Estimates, from a fitted model

For each compound: ML-estimated bandgap [eV]; ML-estimated melting point [K]; ML-estimated high-frequency dielectric constant; ML-estimated enthalpy of formation [eV/atom]; ML-estimated thermal conductivity [W m⁻¹ K⁻¹]
BaNaSbTe3 (P21/c): 1.1 960 8.6 -0.98 0.498
H4Pb3C4I4O4: 3.1 647 4.58 -0.61 1.01
PrIn₃Se₁.₈S₄.₂: 1.2 1273 7.9 -1.15 0.87
La3WO6F3: 3.9 1848 3.77 -3.58 1.87
Sr₃H₄C₄Br₄O₄: 5.0 761 3.10 -1.48 1.10
AgSbPbSe₃: 0.76 871 16.1 -0.31 0.353
gallium copper sulfide Ga₂CuS₄: 1.6 1234 6.5 -0.78 3.14
NaAgSi₂K₄O₇: 4.0 1123 2.55 -2.31 0.95
LiAg3Te2: 0.64 1035 10.6 -0.38 0.363
strontium cobalt niobium oxide Sr₂Co₀.₆Nb₀.₄O₄: 1.8 1846 4.38 -2.81 1.29
europium neodymium zirconium oxide Eu₀.₁Nd₁.₉Zr₂O₇: 4.7 2452 4.29 -3.82 1.88
nickel indium aluminum selenide NiIn₀.₇₈Al₀.₂₂Se₂: 1.0 1134 10.6 -0.56 1.57
YAg3S3: 1.8 1298 7.1 -0.93 0.56
As₀.₈P₀.₂ (Fm3̄m): 0.30 833 15.7 0.01 8.1
lithium neodymium tantalum oxide LiNd₂TaO₆: 4.6 2122 4.31 -3.39 2.18
BaFe0.8In0.2O2.5: 2.2 1735 4.53 -2.39 2.52